# ML estimates for possibly hypothetical materials (not first-principles results)

crystal & symmetry & theory & Im ε$_{inter}$ at ħω = 3 eV \\
\hline
orthorhombic Ge$_{7}$MgNi$_{12}$Si$_{4}$ & Cmmm & ML-r2SCAN & 11.7 \\
Y2SrGe2 & Cmmm & ML-r2SCAN & 11.2 \\
rhombohedral CoGa$_{7}$LaNd & R3m & ML-r2SCAN & 19.0 \\
Sr8Zn3Cu2Ge6Pt & P4mm & ML-r2SCAN & 11.1 \\
monoclinic BaSc$_{3}$Te$_{6}$ & C2/m & ML-r2SCAN+rVV10 & 7.12 \\
LaFeGeH & P4/nmm & ML-r2SCAN & 11.4 \\
rhombohedral Fe$_{2}$La$_{4}$Mg & R-3m & ML-r2SCAN & 12.6 \\
hexagonal Ba$_{2}$In$_{2}$Rh$_{3}$ & P6$_{3}$/mcm & ML-r2SCAN & 9.6 \\
orthorhombic In$_{2}$LaSc$_{2}$ & Cmcm & ML-r2SCAN & 11.2 \\
hexagonal Fe$_{3}$Mn$_{3}$Pb$_{2}$ & P-6m2 & ML-r2SCAN & 13.5 \\
hexagonal C$_{2}$RhTi$_{3}$ & P6$_{3}$/mmc & ML-r2SCAN & 16.9 \\
tetragonal Al$_{2}$Ge$_{4}$Ir$_{3}$Si & P-4m2 & ML-r2SCAN & 13.6 \\
monoclinic Co$_{3}$Sc$_{7}$ & C2/m & ML-r2SCAN & 16.1 \\
monoclinic MoSe$_{3}$Ti & P2$_{1}$/m & ML-r2SCAN & 11.7 \\
tetragonal AlCa$_{2}$Nb$_{4}$ & P-4m2 & ML-r2SCAN+rVV10 & 13.1 \\
tetragonal Cu$_{3}$GaSc$_{4}$ & P4/mmm & ML-r2SCAN & 9.8 \\
Gd4SiN2S & P-6m2 & ML-r2SCAN & 6.72 \\
monoclinic GaIn$_{15}$N$_{15}$Y$_{2}$ & C2/m & ML-r2SCAN & 5.50 \\
ScNiRhGe2 & I-4m2 & ML-r2SCAN & 11.7 \\
Ti2AgGe & P4/mmm & ML-r2SCAN & 12.5 \\
hexagonal As$_{3}$Pd$_{4}$Sc$_{3}$Si & P-6m2 & ML-r2SCAN & 15.6 \\
orthorhombic Er$_{7}$Mn$_{3}$ScSi$_{8}$Sn$_{7}$ & Cmcm & ML-r2SCAN & 16.7 \\
hexagonal Er$_{12}$GeHg$_{6}$Ru$_{3}$ & P6$_{3}$/mmc & ML-r2SCAN & 12.5 \\
Ba2CoZn4In3 & P-4m2 & ML-r2SCAN & 11.4 \\
monoclinic Hf$_{6}$Sc$_{2}$Ta & C2/m & ML-r2SCAN & 14.6 \\
orthorhombic PdZnZr$_{2}$ & Pmmm & ML-r2SCAN & 10.8 \\
rhombohedral Ca$_{2}$Mg$_{2}$Sn & R-3m & ML-r2SCAN & 8.5 \\
CaNi2Si3 & I4/mmm & ML-r2SCAN & 10.3 \\
orthorhombic Co$_{2}$LiMgZn & Imm2 & ML-r2SCAN & 12.9 \\
trigonal O$_{9}$ScSr$_{3}$Ti$_{2}$ & P-3m1 & ML-r2SCAN & 0.311 \\
hexagonal Laves phase Os$_{2}$Tm & - & ML-r2SCAN & 18.7 \\
Ti3In & Pm-3n & ML-r2SCAN & 11.9 \\